Properties predicted by machine learning for real and hypothetical materials (not calculations)

formula & method & remark & predicted E$_{Tauc}$ [eV] \\
\hline
amorphous Si$_{0.92}$Ba$_{0.08}$O$_x$ & ML-r2SCAN with HSE06's shift & a learned potential made the glass; this method failed a lab check & 6.92 \\
amorphous Hf$_{0.71}$B$_{0.17}$Ba$_{0.07}$Ti$_{0.05}$O$_{1.85}$ & ML-r2SCAN with HSE06's shift & a learned potential made the glass; this method failed a lab check & 4.64 \\
amorphous P7S56Te37 & ML-r2SCAN with HSE06's shift & a learned potential made the glass; this method failed a lab check & 0.93 \\
amorphous Si76Zr24 oxynitride with 95% N & ML-r2SCAN with HSE06's shift & a learned potential made the glass; this method failed a lab check & 3.41 \\
amorphous In38Hf36Si17Y9 oxide & ML-r2SCAN with HSE06's shift & a learned potential made the glass; this method failed a lab check & 4.03 \\
amorphous Sn59Si30Hf11 oxide & ML-r2SCAN with HSE06's shift & a learned potential made the glass; this method failed a lab check & 3.27 \\
amorphous K93Zr7 oxynitride with 87% N & ML-r2SCAN with HSE06's shift & a learned potential made the glass; this method failed a lab check & 2.15 \\
amorphous W$_{0.44}$Nb$_{0.32}$Bi$_{0.24}$O$_{2.48}$ & ML-r2SCAN with HSE06's shift & a learned potential made the glass; this method failed a lab check & 3.94 \\
amorphous hafnium aluminum oxynitride (Hf$_{0.69}$Al$_{0.31}$O$_{1.021}$N$_{0.55}$) & ML-r2SCAN with HSE06's shift & a learned potential made the glass; this method failed a lab check & 3.74 \\
amorphous Ge58W25Bi11Ti6 oxide & ML-r2SCAN with HSE06's shift & a learned potential made the glass; this method failed a lab check & 4.35 \\
amorphous Se$_{0.53}$Te$_{0.3}$Ge$_{0.17}$ & ML-r2SCAN with HSE06's shift & a learned potential made the glass; this method failed a lab check & 1.12 \\
amorphous La47Hf31Mo22 oxide & ML-r2SCAN with HSE06's shift & a learned potential made the glass; this method failed a lab check & 4.14 \\
amorphous Se$_{0.8}$Ge$_{0.08}$Sb$_{0.06}$Te$_{0.06}$ & ML-r2SCAN with HSE06's shift & a learned potential made the glass; this method failed a lab check & 1.33 \\
amorphous Se79Mg18La3 oxide & ML-r2SCAN with HSE06's shift & a learned potential made the glass; this method failed a lab check & 4.55 \\
amorphous Te25Ge8Se67 & ML-r2SCAN with HSE06's shift & a learned potential made the glass; this method failed a lab check & 1.10 \\
amorphous Te32Se68 & ML-r2SCAN with HSE06's shift & a learned potential made the glass; this method failed a lab check & 0.92 \\